Pt4HfYSi2 (P4/nmm, #129) / ML-r2SCAN / unscreened plasma frequency 3.33 eV
GaAu2Sr2 (C2/m, #12) / ML-r2SCAN / unscreened plasma frequency 2.97 eV